Properties predicted by machine learning for materials that may not exist (not first-principles results):

formula, theory, remark, Young's modulus [GPa]
"non-crystalline ZrLaHfOxNy (Zr:La:Hf = 40:35:25, O:N = 74:26)", ML-r²SCAN+rVV10, a learned potential made the glass, 114
non-crystalline In0.46Sn0.43Te0.11O1.77, ML-r²SCAN+rVV10, a learned potential made the glass, 108
amorphous Co61B24Hf15, ML-r²SCAN, a learned potential made the glass; the modulus is about 15% above a fully relaxed glass's, 181
non-crystalline Hf0.61Sb0.14Se0.25, ML-r²SCAN+rVV10, a learned potential made the glass, 90